Calculated results with some random noise added

Crystal; Symmetry; System; Theory; Remark; Result
Y2O3; Ia-3; Zn migration by the interstitial mechanism, bixbyite, charge +2; approximate r2SCAN; -; migration barrier (in all three dimensions) 0.37 eV
YF3; Pnma; interstitial gallium diffusion, orthorhombic, charge +1; approximate r2SCAN; -; kinetic barrier to long-range diffusion (along [0 1 0]) 0.65 eV
monoclinic ZrO2; P21/c; complex of chlorine at an oxygen site and tantalum substituting for zirconium; approximate HSE06; -; stabilization energy of the pair in Cl_O(+1) + Ta_Zr(+1) → Cl_O–Ta_Zr(+2) -0.17 eV
Si; -; Si-site O with an adjacent Si vacancy [-1], diamond-cubic, unpaired electrons: 1; approximate r2SCAN; "The program warned of excitonic_instability at the lowest form or on the highest hop, so an electronic state may not be the lowest; In HSE06 the form with 3 unpaired electrons is 0.09 eV lower, and its own barrier is 2.28 eV"; activation energy for migration (in all three dimensions) 1.93 eV
wurtzite AlN; P63mc; Be on Al's site next to Zr on Al's site; approximate HSE06; -; charge-conserving binding energy for Be_Al(-1) + Zr_Al(0) → Be_Al–Zr_Al(-1) 0.42 eV
zinc-blende GaAs; F-43m; Ga atom occupying an As site beside Ga replacing an As atom; approximate HSE06; -; transition level above valence band (+1/0) -0.05 eV
diamond-cubic Ge; Fd-3m; S in place of one Ge atom next to substitutional Sn on the Ge sublattice; approximate HSE06; -; binding energy (positive if they attract) (Fermi level at the valence band's top) 0.17 eV
bixbyite In2O3; -; Sn interstitial, q = +4; approximate r2SCAN; "In r2SCAN a form with the displaced host atom further from the guest, or the host further rearranged, lies up to 0.9 eV below the lowest compact form; The r2SCAN search in 320 sites also met a path whose top is at only about 1.4 eV; The lowest form's or the saddle's largest moves, in the smaller cell and then in HSE06, add up to over 0.8 Å, so HSE06's value is less sure"; energy barrier for diffusion (excluding formation) (in all three dimensions) 1.78 eV
α-Al2O3; R-3c; 1NN complex of a single Hf atom replacing Al with one O atom in an interstitial position; approximate HSE06; -; ε(+1/-1) referenced to the valence band edge 3.57 eV
2H-WS2; P63/mmc; nearest-neighbour configuration of the N-on-S substitution and a single Mo atom replacing W; approximate HSE06; -; binding energy (positive if they attract) (Mo_W(0) + N_S(0) → Mo_W–N_S(0)) -0.34 eV
HfZrO4; Pc; Al on the Zr sublattice next to the Si-on-Hf substitution, an ordered alloy; approximate HSE06; some electrons of Al_Zr–Si_Hf(-2) may be the host's own; transition level above valence band (-1/-2) 5.48 eV
monoclinic HfO2; -; nearest-neighbor pair of tungsten on the hafnium site and magnesium replacing a hafnium atom; approximate HSE06; -; thermodynamic -2/-3 level above the valence band 5.68 eV
α-quartz SiO2; -; complex of substitutional B on the Si sublattice and a Ge_Si substitution; approximate HSE06; -; 0/-1 level below the conduction band minimum 5.39 eV
zinc-blende BAs; -; Si occupying one As site and the B vacancy on neighbouring sites; approximate HSE06; at or just beyond a band edge in HSE06; transition level below conduction band (+1/0) 2.16 eV
wurtzite GaN; -; Ca on Ga's site next to Mn on Ga's site; approximate HSE06; -; energy of the -1/-2 transition above the valence band top 2.18 eV
Si2N2O; Cmc21; Be migration by the interstitial mechanism, orthorhombic, charge +2; approximate r2SCAN; -; migration barrier (along [0 0 1]) 0.97 eV